| Compound | Symmetry | Method | Result |
|---|---|---|---|
| InMgFrNF9 | P-1 | ML-r²SCAN, quasi-harmonic to first order | average linear CTE at 300 K (r2SCAN) 28 10⁻⁶/K |
| Fe3Pd3Si2 | R3m | ML-DFT (r2SCAN) | α_V/3 at 300 K 14 10⁻⁶/K |
| WAu4Al4 | I4/mmm | ML-r²SCAN, quasi-harmonic to first order | average linear CTE at 300 K (r2SCAN) 13 10⁻⁶/K |
| Ni2InAl6Nb9 | P31m | ML-r²SCAN, quasi-harmonic to first order | average linear CTE at 300 K (r2SCAN) 8 10⁻⁶/K |
| perovskite TiGdO3 | - | ML-r²SCAN+U | α_V/3 at 300 K 8 10⁻⁶/K |
| Y2CaSrSi4 | Fmmm | ML-r²SCAN, quasi-harmonic to first order | average linear CTE at 300 K (r2SCAN) 12 10⁻⁶/K |
| CsSbS2 | P21/c | ML-r²SCAN, quasi-harmonic to first order | average linear CTE at 300 K (r2SCAN) 28 10⁻⁶/K |
| Fe14V4Nb4SiGe | P-42m | ML-r²SCAN, quasi-harmonic to first order | average linear CTE at 300 K (r2SCAN) 8 10⁻⁶/K |
| Pd2Ca2Sb | Fdd2 | ML-DFT (r2SCAN) | α_V/3 at 300 K 16 10⁻⁶/K |
| PtTaSb | F-43m | ML-DFT (r2SCAN) | α_V/3 at 300 K 7 10⁻⁶/K |
| Y6Sr2BaO12 | P-6 | ML-r²SCAN, quasi-harmonic to first order | average linear CTE at 300 K (r2SCAN) 10 10⁻⁶/K |
| TiBeO3 | R-3c | ML-r²SCAN, quasi-harmonic to first order | average linear CTE at 300 K (r2SCAN) 7 10⁻⁶/K |
| ScLiTe2 | R-3m | ML-r²SCAN+rVV10, quasi-harmonic to first order | average linear CTE at 300 K (r2SCAN) 22 10⁻⁶/K |
| Cr2Y2C3 | P63/mmc | ML-r²SCAN, quasi-harmonic to first order | average linear CTE at 300 K (r2SCAN) 7 10⁻⁶/K |
| AgInMg2Er2La2 | P-4m2 | ML-r²SCAN, quasi-harmonic to first order | average linear CTE at 300 K (r2SCAN) 13 10⁻⁶/K |
| TmLuMoOs | R3m | ML-DFT (r2SCAN) | α_V/3 at 300 K 7 10⁻⁶/K |